At the ML-r2SCAN+rVV10 level, NiMn2Se6 [No. 12] shows a C12 of 22 GPa.
At the ML-DFT (r2SCAN) level, BaZn2 [Imma] shows a C12 of 16 GPa.